Mn2ScSbO6 (P21), (10-2) surface
functional: ML-RPBE
adsorption energy of H by RPBE: -0.45 eV

Ba3P4(110) (Fdd2) deposited on NbRuSb(110) (F-43m), fit 3
functional: ML-r2SCAN+rVV10
remark: this method failed a lab check
work of separation: 1.54 J/m²

Nd2RhPd (P21/m)
functional: ML-DFT (PBEsol)
remark: 4f levels left out
estimated band gap: 0.00 eV

BBa3Cu11Hf (No. 48)
functional: ML-DFT (r2SCAN)
resistivity at 300 K: 46.3 μΩ cm